README: all listed values are machine-learned estimates of what the stated method would give and should not be cited as calculations or measurements. Some random noise has been added.

The short answer is that the ML-r2SCAN work of separation after relaxation for the W(110)/MgO(110) (rock salt structure) boundary decorated with an amount of H equivalent to 0.91 ML (remark: not checked against measurements) is 0.7 J/m2.
The ML-HSE06 result for the binding energy (neutral pair relative to its separate neutral parts, positive if bound) of Ti occupying one W site adjacent to the Ta_W substitutional defect in monolayer WS2 is 1.1 eV.
Density functional theory with ML-r2SCAN puts the segregation energy per dopant atom for Al on a host lattice site at the interface of BaSi (relaxed from COD 2311051) on Si(001) (remark: an idealized interface) at -1.2 eV.
For a single Cl interstitial in the interfacial region of Pd5B2/Si(111) (remark: an idealized interface), the best-site segregation energy expected from ML-r2SCAN is -3.25 eV.
The ML-HSE06 data give the neutral binding energy (referenced to the two isolated neutral defects, positive if pairing is favoured) for the product of an extra Ni atom on the monolayer falling into a vacant Se site in monolayer MoSe2 as 3.06 eV.
